| Formula | Space group | Method | Remark | Estimated energy band gap [eV] |
|---|---|---|---|---|
| SrMgRhO3 | Immm, #71 | ML-DFT-HSE06 | - | 0.00 |
| Ho2Ag3Pt3Cu2Ga5 | C2 | ML-DFT-HSE06 | 4f levels left out | 0.00 |
| BaMgSbF | P4/nmm | ML-DFT-HSE06 | - | 1.69 |
| Ag5Pd2In5(SeO4)12 | P2/m, #10 | ML-DFT-HSE06 | - | 2.58 |
| Ba2TiSiP4 | P6_3/m, #176 | ML-GW (G0W0 from r2SCAN) | - | 1.31 |
| Ho2CuGa2S7 | Pnnm, #58 | ML-DFT-HSE06 | 4f levels left out | 0.71 |
| Mg5Pd5Sb | Pmm2, #25 | ML-DFT-HSE06 | - | 0.00 |
| Mn3Ga2Cl8 | C2/m | ML-DFT-HSE06 | - | 4.28 |